Estimated by a model fitted to DFT

With surrogate HSE06, we obtain for a defect pair of K in an interstitial position and a Si monovacancy in low quartz (SiO$_2$) a pairing energy ((V$_{\mathrm{Si}}$–K$_{\mathrm{i}}$)$^{-2}$ from V$_{\mathrm{Si}}^{-3}$ + K$_{\mathrm{i}}^{+1}$, energy released on pairing) of 5.12 eV.
With estimated HSE06, we obtain for a defect pair of H in an interstitial position and Cu in an interstitial position in monoclinic HfO$_2$ (P2$_1$/c) a pairing energy ((Cu$_{\mathrm{i}}$–H$_{\mathrm{i}}$)$^{0}$ from Cu$_{\mathrm{i}}^{+1}$ + H$_{\mathrm{i}}^{-1}$, energy released on pairing) of 0.84 eV.
With ML-predicted HSE06, we obtain for a defect pair of N in an interstitial position and Cu in an interstitial position in C (Fd$\bar{3}$m) a pairing energy (E$_F$ at midgap, energy released on pairing) of 2.84 eV.
With ML-predicted HSE06, we obtain for a defect pair of a Ga monovacancy and a Re-on-Ga substitution in hexagonal GaN a pairing energy ((Re$_{\mathrm{Ga}}$–V$_{\mathrm{Ga}}$)$^{0}$ from Re$_{\mathrm{Ga}}^{+1}$ + V$_{\mathrm{Ga}}^{-1}$, energy released on pairing) of 2.82 eV.
Calculations on S on C's site next to interstitial Cl in 4H-SiC (P63mc) with ML-HSE06 yield a pairing energy ((S$_{\mathrm{C}}$–Cl$_{\mathrm{i}}$)$^{+3}$ from S$_{\mathrm{C}}^{+2}$ + Cl$_{\mathrm{i}}^{+1}$, energy released on pairing) of -1.15 eV.
Calculations on a defect pair of a P-on-Zr substitution and a N-on-O substitution in monoclinic ZrO$_2$ with estimated HSE06 yield a pairing energy ((N$_{\mathrm{O}}$–P$_{\mathrm{Zr}}$)$^{+4}$ from N$_{\mathrm{O}}^{+3}$ + P$_{\mathrm{Zr}}^{+1}$, energy released on pairing) of 1.78 eV.
Calculations on a defect pair of vanadium in an interstitial position and a Ga-on-O substitution in hexagonal La$_2$O$_3$ with ML-predicted HSE06 yield a pairing energy (neutral defects, energy released on pairing) of 2.26 eV.
With surrogate HSE06, we obtain for a defect pair of a S-on-N substitution and a Ga-on-Si substitution in beta-Si$_3$N$_4$ a pairing energy ((Ga$_{\mathrm{Si}}$–S$_{\mathrm{N}}$)$^{+1}$ from Ga$_{\mathrm{Si}}^{0}$ + S$_{\mathrm{N}}^{+1}$, energy released on pairing) of 0.62 eV.
Calculations on As on N's site next to Ba on Al's site in wurtzite AlN (P63mc) with ML-estimated HSE06 yield a pairing energy ((As$_{\mathrm{N}}$–Ba$_{\mathrm{Al}}$)$^{+3}$ from As$_{\mathrm{N}}^{+2}$ + Ba$_{\mathrm{Al}}^{+1}$, energy released on pairing) of 2.35 eV.
Calculations on Li on Ga's site next to a vacancy of Ga in beta-Ga2O3 (C2/m) with ML-estimated HSE06 yield a pairing energy (neutral defects, energy released on pairing) of 1.56 eV.
Calculations on a defect pair of Na in an interstitial position and a La-on-Al substitution in sapphire (Al$_2$O$_3$) with surrogate HSE06 yield a pairing energy (neutral defects, energy released on pairing) of 0.44 eV.
With ML-predicted HSE06, we obtain for a defect pair of Mn in an interstitial position and a substitutional Al atom in diamond cubic Si (Fd$\bar{3}$m) a pairing energy ((Al$_{\mathrm{Si}}$–Mn$_{\mathrm{i}}$)$^{0}$ from Al$_{\mathrm{Si}}^{-1}$ + Mn$_{\mathrm{i}}^{+1}$, energy released on pairing) of 0.73 eV.
Calculations on Fe on Ga's site next to S on As's site in zinc-blende GaAs (F-43m) with surrogate HSE06 yield a pairing energy ((Fe$_{\mathrm{Ga}}$–S$_{\mathrm{As}}$)$^{0}$ from Fe$_{\mathrm{Ga}}^{-1}$ + S$_{\mathrm{As}}^{+1}$, energy released on pairing) of 0.68 eV.